Estimated by a model fitted to DFT

Hf0.5Zr0.5O2 in hafnia's polar orthorhombic form, with Hf and Zr in alternate (001) planes, N on O's site next to Y on Hf's site
functional: ML-HSE06
remark: shallow levels aren't counted
CBM-referenced depth of ε(+4/+3): 4.33 eV

zinc-blende ZnS, Si_S substitution paired with interstitial lithium
functional: ML-HSE06
remark: shallow levels aren't counted
E_C − ε(0/-1): 1.86 eV

rutile SnO2, Sn vacancy beside Zr at a Sn site
functional: ML-estimated HSE06
remark: shallow levels aren't counted
charge transition level (+1/0) below the conduction band minimum: 1.98 eV

cubic GaP, complex of Ti substituting for Ga and a P atom at an interstitial site
functional: ML-HSE06
remark: shallow levels aren't counted
+1/0 thermodynamic level below the CBM: 1.59 eV

hexagonal La2O3, one N atom in place of a host O atom immediately neighbouring one K atom in an interstitial position
functional: estimated HSE06
remark: shallow levels aren't counted
0/-2 level below the conduction band minimum: 0.08 eV

4H-SiC in P63mc, Bi on C's site next to Cr on Si's site
functional: ML-estimated HSE06
remark: shallow levels aren't counted
+1/0 level below the conduction band minimum: 1.38 eV

beta-Ga2O3 in C2/m, Y_Ga-Zn_Ga complex
functional: ML-predicted HSE06
remark: shallow levels aren't counted
CBM-referenced depth of ε(0/-1): 3.18 eV

InGaZnO4 in P2/m, Mn_Zn-Re_Ga complex, an ordered alloy
functional: surrogate HSE06
remark: shallow levels aren't counted
transition level below conduction band (+5/+4): 2.83 eV

monoclinic ZrO2, substitutional Ga on the Zr site and Re substituting for Zr side by side
functional: ML-predicted HSE06
remark: shallow levels aren't counted
+3/+2 level below the conduction band minimum: 4.99 eV

diamond, O on the C sublattice and a single Hf atom replacing C side by side
functional: ML-predicted HSE06
remark: shallow levels aren't counted
ε(+1/0) measured down from the conduction band edge: 3.63 eV

wurtzite ZnO in P63mc, nearest-neighbour pair of an interstitial Na atom and one Zr atom in place of a host Zn atom
functional: ML-estimated HSE06
remark: shallow levels aren't counted
ε(+3/+1) measured down from the conduction band edge: 0.16 eV

cubic BN, Fe on B's site next to Ga on B's site
functional: ML-estimated HSE06
remark: shallow levels aren't counted
transition level below conduction band (+2/+1): 5.64 eV

α-Al2O3, Ca_Al substitutional defect and substitutional B on the Al site side by side
functional: surrogate HSE06
remark: shallow levels aren't counted
ε(+1/0) measured down from the conduction band edge: 7.23 eV